Q: What does ML-r²SCAN with HSE06 band edges give for the V₃Ir/SiGe(110) interface (remark: this method failed a lab check)?
A: The barrier height ΦBn is 0.70 eV.

Task: estimate the ML-r²SCAN with HSE06 band edges result for the Pt₇Cu/Si(111) interface, with segregated S (remark: this method failed a lab check).
Answer: barrier height ΦBn 0.54 eV